Estimates, from a fitted model

# ML-estimated fundamental gap [eV]; ML-estimated enthalpy of formation ΔH_f [eV/atom]; ML-estimated thermal conductivity λ [W/(m K)]; ML-estimated modulus of rigidity [gigapascals]; ML-estimated static dielectric constant ε_s
B0.95In0.05As0.533Sb0.467, 1.46 0.07 81 90 11.1
Mg1.7Mn1.3O4 [Fd-3m], 2.00 -2.53 5.7 80 10.1
CuIn0.68Ga0.32Se2, 1.16 -0.54 3.25 24 11.6
InDyBa2S5, 2.90 -1.98 0.98 27 15.0
Mo0.95Lu0.05Se2, 1.44 -0.81 20.8 33 14.0
Cs3Rb4Er3GeS10, 3.01 -1.72 0.76 13 9.1
MoLi2Cl5N, 2.46 -1.30 1.24 7.6 5.8
NaSbS9P2Se3, 2.11 -0.34 0.89 8 9.4